Machine-learning estimates for materials that may not exist (not first-principles results).

Compound & Symmetry & System & Method & Remark & Result \\
\hline
Ba2AuSn & P21/m & - & ML-r²SCAN & - & bare plasma frequency ω$_{pl}$ 2.09 eV \\
orthorhombic Ni$_{3}$B(001) on top of rhombohedral BiI$_{3}$(0001) & - & - & ML-r2SCAN+rVV10 with HSE06 band edges & this method failed a lab check & electron injection barrier 0.14 eV \\
ZrGe2 on SiGe(001) & - & - & ML-r2SCAN with HSE06 band edges & this method failed a lab check & electron injection barrier 0.58 eV \\
BaLaAlHfO6 & R3 & - & ML-r²SCAN & - & CBM effective mass 1.74 m0 \\
Li$_{2}$SnN$_{2}$ & I$\bar{4}$2d & neutral nitrogen vacancy (V$_{N}$), N-rich & ML-r²SCAN & - & formation energy 1.70 eV \\
L12 ThRh$_{3}$(100) on hexagonal ZnS(0001)A [4H polytype] & - & - & ML-r2SCAN+rVV10 & this method failed a lab check & ideal work of separation 2.56 J/m² \\
Na3Sr2RuO6 & C2 & - & ML-r2SCAN+U & - & ΔE$_{f}$ -2.08 eV atom⁻¹ \\
Ti13Ga3TeS6 & P63/mmc & - & ML-r²SCAN & - & ΔE$_{f}$ -1.10 eV atom⁻¹ \\
Zn$_{2}$Ru$_{3}$O$_{8}$ & P6$_{3}$mc & - & ML-r2SCAN+U & - & modulus of rigidity 57 GPa \\
Sr2NiMoO6 & Fm-3m & neutral Sr vacancy, Sr-rich & ML-r2SCAN+U & - & formation energy 9.19 eV \\
Fm-3m K2Te(111) on Fm-3m Rb2Se(111) & - & - & ML-r2SCAN+rVV10 with HSE06 band edges & - & valence-band offset (K$_{2}$Te minus Rb$_{2}$Se) 0.09 eV \\
Sn$_{3}$N$_{4}$ & P3 & temperature: 300 & ML-r²SCAN & - & direction-averaged phonon thermal conductivity of the isotopically pure crystal at 300 K from the Boltzmann transport equation with r2SCAN 24.3 W m⁻¹ K⁻¹ \\
amorphous Al79Ti16Hf5 oxide & - & - & ML-r2SCAN+rVV10 & a learned potential made the glass & E 158 GPa \\
a-As$_{38}$Se$_{33}$Ga$_{24}$Ge$_{5}$ & - & - & an ML model of a learned potential & - & mass density ρ$_{m}$ 4.65 g/cm³ \\
Pd(001) on rock salt-type NaCl(110) & - & - & ML-r2SCAN+rVV10 with HSE06 band edges & - & electron injection barrier 2.86 eV \\
TiS$_{2}$/single-layer α-In$_{2}$Se$_{3}$ (tetrahedral In down) & - & - & ML-r2SCAN+rVV10 with HSE06 band edges & this method failed a lab check & electron injection barrier 1.35 eV \\